75ZrO<sub>2</sub>-8.7La<sub>2</sub>O<sub>3</sub>-16.3SrO glass (mol%) | ML-r2SCAN with HSE06's shift (remark: a learned potential made the glass; this method failed a lab check) | estimated optical gap E<sub>opt</sub> from Tauc extrapolation: 5.24 eV
amorphous Ta83Nb9Ga8 oxide | ML-r2SCAN with HSE06's shift (remark: a learned potential made the glass; this method failed a lab check) | estimated optical gap E<sub>opt</sub> from Tauc extrapolation: 4.57 eV